rhombohedral Li2Fe4PIO8 (space group R-3m, no. 166) / ML-r2SCAN+U / largest site-resolved magnetic moment: 3.64 Bohr magnetons
orthorhombic Hf-Nb-Ni compound Hf2Nb19Ni39 (space group Pmmm, no. 47) / ML-r²SCAN / largest site-resolved magnetic moment: 0.300 Bohr magnetons
tetragonal In2Cu2SnP (indium copper tin phosphide) (space group I-4, no. 82) / ML-r²SCAN / largest site-resolved magnetic moment: 0.164 Bohr magnetons
monoclinic Ba3MnO5 (barium manganese oxide) (space group C2/c, no. 15) / ML-r2SCAN+U / largest site-resolved magnetic moment: 2.37 Bohr magnetons
tetragonal Gd3InO5 (gadolinium indium oxide) (space group I4cm, no. 108) / ML-r²SCAN / largest site-resolved magnetic moment: 6.9 Bohr magnetons
SrMn2SbP (space group I4mm) / ML-r2SCANh / largest site-resolved magnetic moment: 4.0 Bohr magnetons
monoclinic RbNa3Li4Fe8S16 (space group C2/c, no. 15) / ML-r²SCAN / largest site-resolved magnetic moment: 3.45 Bohr magnetons
orthorhombic Ca-In-Ga-Ni compound Ca3In5GaNi2 (space group Pmmm, no. 47) / ML-r²SCAN / largest site-resolved magnetic moment: 0.231 Bohr magnetons
Mn6Al3As4O20 (space group I422) / ML-r²SCAN / largest site-resolved magnetic moment: 4.2 Bohr magnetons
rhombohedral DyZn2Cr3S8 (dysprosium zinc chromium sulfide) (space group R-3m, no. 166) / ML-r²SCAN (remark: 4f moments left out) / largest site-resolved magnetic moment: 2.77 Bohr magnetons
rhombohedral YMoSe3 (yttrium molybdenum selenide) (space group R32, no. 155) / ML-r2SCAN+rVV10 / largest site-resolved magnetic moment: 1.85 Bohr magnetons
rhombohedral Ru3Se5F2 (space group R-3m, no. 166) / ML-r2SCAN+rVV10 / largest site-resolved magnetic moment: 0.71 Bohr magnetons
ZnGaVO4 (space group Imma) / ML-r2SCAN+U / largest site-resolved magnetic moment: 1.55 Bohr magnetons
rhombohedral V-Pd-Rh compound V9Pd10Rh8 (space group R3, no. 146) / ML-r²SCAN / largest site-resolved magnetic moment: 1.07 Bohr magnetons
orthorhombic In2Cu2O5 (indium copper oxide) (space group Pna21, no. 33) / ML-r²SCAN / largest site-resolved magnetic moment: 0.64 Bohr magnetons
BaFe4O8 (space group C2/m) / ML-HSE06 / largest site-resolved magnetic moment: 3.74 Bohr magnetons
KSrNiNbO6 (space group Fdd2) / ML-r²SCAN / largest site-resolved magnetic moment: 1.09 Bohr magnetons
cubic GdAs3Au3CO16 (space group I-43m, no. 217) / ML-r²SCAN / largest site-resolved magnetic moment: 6.8 Bohr magnetons
Mn9Fe2CoGe9 (space group I4mm) / ML-r²SCAN / largest site-resolved magnetic moment: 3.49 Bohr magnetons
cubic Fe-Rh-Ga compound FeRhGa (space group F-43m, no. 216) / ML-r²SCAN / largest site-resolved magnetic moment: 3.15 Bohr magnetons
trigonal Os11IrSi12 (osmium iridium silicide) (space group P3, no. 143) / ML-r²SCAN / largest site-resolved magnetic moment: 0.248 Bohr magnetons
CuV3O6 (space group R3) / ML-r²SCAN / largest site-resolved magnetic moment: 1.31 Bohr magnetons
triclinic Hg-Cd-Mn-Pd compound Hg8Cd3MnPd12 (space group P1, no. 1) / ML-r2SCAN+rVV10 / largest site-resolved magnetic moment: 4.3 Bohr magnetons
monoclinic AgMo2O3(OH) (space group Cm, no. 8) / ML-r2SCAN+U / largest site-resolved magnetic moment: 1.27 Bohr magnetons